* tetragonal Ir2CuSnB (P4/mmm, No. 123): ML-r2SCAN plasma energy 3.41 eV
* tetragonal Ni5Si3 (I4/mcm, No. 140): ML-r2SCAN unscreened plasma frequency ωp from the r²SCAN functional 3.13 eV
* hexagonal Hf5CSb3 (P63/mcm, No. 193): ML-r2SCAN plasma energy 2.61 eV
* orthorhombic PtSb2 (Pnnm, No. 58): ML-r²SCAN+rVV10 plasma energy 3.10 eV
* orthorhombic Si5Ru3 (Cmmm, No. 65): ML-r2SCAN plasma energy 3.16 eV
* tetragonal V2CuRh (P4/mmm, No. 123): ML-r2SCAN plasma energy 4.93 eV
* SrZnSi (P-6m2): ML-r2SCAN unscreened plasma frequency ωp from the r²SCAN functional 2.79 eV
* monoclinic V2Rh5Pt5 (C2/m, No. 12): ML-r2SCAN plasma energy 3.68 eV
* tetragonal MgZn3Ag14Pd17 (P4/mmm, No. 123): ML-r2SCAN plasma energy 5.83 eV
* orthorhombic ThCr13Os3C10 (Pmm2, No. 25): ML-r2SCAN plasma energy 1.83 eV
* monoclinic ScPdAu6 (C2/m, No. 12): ML-r2SCAN plasma energy 5.04 eV
* cubic ScNbCr4Cu5Si (Pm-3m, No. 221): ML-r2SCAN plasma energy 2.45 eV
* monoclinic Zr5Al (C2/c, No. 15): ML-r²SCAN, from the Fermi surface average Drude plasma frequency 2.74 eV
* trigonal Nb5P2Ir2Rh4 (P3m1, No. 156): ML-r2SCAN plasma energy 2.98 eV
* BaAg3Se3 (R-3): ML-r²SCAN+rVV10 plasma energy 1.93 eV
* orthorhombic ScVZn (Pbam, No. 55): ML-r2SCAN plasma energy 2.01 eV
* tetragonal ordered Ba0.5Ca0.5Ag (P4/mmm, No. 123): ML-r2SCAN plasma energy 4.66 eV
* hexagonal Pu2Al2Te (P-6m2, No. 187): ML-r²SCAN+rVV10, from the Fermi surface average Drude plasma frequency 1.26 eV
* tetragonal CaV2Ga4 (I4/mmm, No. 139): ML-r2SCAN plasma energy 2.27 eV
* hexagonal ScGe2Ga (P63/mmc, No. 194): ML-r2SCAN plasma energy 4.80 eV
* cubic PuTh7I8Cl8 (Im-3m, No. 229): ML-r²SCAN+rVV10 plasma energy 1.29 eV
* Ca22Mg23Al2Zn9 (P-3m1): ML-r2SCAN plasma energy 2.74 eV
* tetragonal ScNiIr2B (P4/mmm, No. 123): ML-r2SCAN plasma energy 1.61 eV
* monoclinic CuAuSe2 (C2/m, No. 12): ML-r2SCAN plasma energy 2.83 eV